{"compound": "I4/mmm Ca4P2O(001) on Fd-3m Si(100)", "method": "ML-r2SCAN+rVV10 with HSE06 band edges", "valence offset (film less substrate) [eV]": -0.92}
{"compound": "C19H15O2P", "space_group": "P-1", "method": "ML-r2SCAN meta-GGA", "electronic permittivity": 2.96}
{"compound": "amorphous Si77Al23 oxynitride with 58% N", "method": "ML-r2SCAN with HSE06's shift", "remark": "a learned potential made the glass; this method failed a lab check", "predicted Tauc gap [eV]": 5.06}
{"compound": "cuprous aluminate (CuAlO2)", "space_group": "P4_12_12", "method": "ML-r2SCAN meta-GGA", "electronic permittivity": 3.79}
{"compound": "junction between AlAs and InP, coherently strained to (001)-oriented Ge", "method": "ML-HSE06 with spin–orbit coupling", "remark": "this method failed a lab check", "hole barrier from the first layer into the second [eV]": -0.23}
{"compound": "Ge(110) with a ScGa2 overlayer", "method": "ML-r2SCAN meta-GGA", "interface energy [J/m²]": 0.46}
{"compound": "Lu2HSe", "space_group": "P4/nmm", "method": "ML-r2SCAN meta-GGA", "predicted band gap [eV]": 0.00}
{"compound": "amorphous Co51Ge17As32", "method": "ML-r2SCAN meta-GGA", "remark": "a learned potential made the glass", "static dielectric constant": 17.1}
{"compound": "SrRh", "space_group": "P6_3/mmc", "method": "ML-r2SCAN meta-GGA", "resistivity at 300 K [μΩ cm]": 16.3}
{"compound": "lanthanum (La)", "space_group": "P6_3/mmc", "system": "Cu in dilute solid solution", "method": "ML-r2SCAN meta-GGA", "heat of solution from its element [eV]": 0.44}
{"compound": "Sr6Zn15Cu2Ge15", "space_group": "I4/m", "method": "ML-r2SCAN+rVV10", "shear modulus [GPa]": 35.4}
{"compound": "2L-MnSeS3", "method": "ML-r2SCAN+rVV10", "remark": "this method failed a lab check", "work of separation [J/m²]": 0.305}
{"compound": "SrLaSn2SiP3S12", "space_group": "P1", "method": "ML-r2SCAN+D4", "mean lattice thermal conductivity with one isotope of each element at 300 K by the Boltzmann equation in r2SCAN [W/(m K)]": 0.59}
{"compound": "CaMn2Ge2(101) slab", "space_group": "I4/mmm", "method": "ML-r2SCAN+rVV10", "work function [eV]": 3.29}
{"compound": "Rb3Zr4TlBi3SbCl24", "space_group": "P2/c", "method": "ML-HSE06 hybrid DFT", "predicted band gap [eV]": 2.10}
{"compound": "Na2UW2O10", "space_group": "P-1", "method": "ML-r2SCAN meta-GGA", "bulk modulus [GPa]": 50.7}
{"compound": "barium monoaluminate (BaAl2O4)", "space_group": "Ama2", "method": "ML-r2SCAN meta-GGA", "mean electron mass [electron masses]": 0.46}
{"compound": "RbSbSe2", "space_group": "R-3m", "method": "ML-r2SCAN+rVV10", "bulk modulus [GPa]": 39.1}
{"compound": "antimony(III) oxide (Sb2O3)", "space_group": "P-1", "system": "(001) facet, from the bulk band edges", "method": "ML-r2SCAN+rVV10", "ionization potential [eV]": 5.42}
{"compound": "Al7O3(PO4)5", "space_group": "P1", "system": "temperature: 300", "method": "ML-r2SCAN meta-GGA", "mean lattice thermal conductivity with one isotope of each element at 300 K by the Boltzmann equation in r2SCAN [W/(m K)]": 3.17}
{"compound": "BeMgSn2Se4", "space_group": "P1", "method": "ML-r2SCAN+rVV10", "mean electron mass [electron masses]": 0.40}
{"compound": "SrCa4O5", "space_group": "R-3m", "method": "ML-r2SCAN meta-GGA", "hole mass [m_e]": 1.66}
{"compound": "bilayer LuSBr", "method": "ML-r2SCAN+rVV10", "remark": "this method failed a lab check", "work of separation [J/m²]": 0.220}
{"compound": "alpha-tantalum metal", "system": "Zr in dilute solid solution", "method": "ML-r2SCAN meta-GGA", "heat of solution from its element [eV]": 0.67}